Values estimated by a neural network:

(111) L21 Co$_2$VAl surface; ML-DFT (r2SCAN); surface energy per unit area 3.1 J/m²
ZnSe$_{1-x}$Te$_x$ (x = 0.75)/Zn$_{0.3125}$Cd$_{0.125}$Mg$_{0.5625}$S$_{0.375}$Se$_{0.625}$ heterojunction on a (001) CdSe substrate; ML-HSE06 + spin-orbit coupling (remark: this method failed a lab check); conduction-band edge of the second layer above that of the first layer -0.2 eV